Surrogate-model predictions

Cu on Al's site next to interstitial Ni in theta-Al2O3 was studied in estimated HSE06, where its charge-conserving binding energy for Cu_Al(-1) + Ni_i(+2) → Cu_Al–Ni_i(+1) equals 1.99 eV. Within ML-predicted HSE06, a pair made of vanadium in an interstitial position and a silicon substitutional on hafnium in baddeleyite-type HfO2 is found to have a binding energy of the complex (positive if bound) for (Si_Hf-vanadium_i)^+ formed from Si_Hf^0 + vanadium_i^+ of 1.36 eV. Within ML-HSE06, a complex of iron at a zirconium site and substitutional lanthanum on the zirconium sublattice in monoclinic ZrO2 (remark: shallow levels aren't counted) is found to have a position of the +2/+1 level above the VBM of 0.2 eV. Substitutional Lu on the Si sublattice diffusing with a Si vacancy carrying total charge +1 in SiC (3C) was studied in ML-predicted r2SCAN, where its diffusion barrier equals 6.39 eV.